D03-type V3Al(110) surface by ML-DFT-r2SCAN → surface energy 2.30 J/m^2
BaZrO3 in Pm-3m, interstitial H, in the growth that favours it most by ML-r2SCAN with HSE06 band edges (remark: further charges may be stable) → formation energy with the Fermi level at midgap 0.93 eV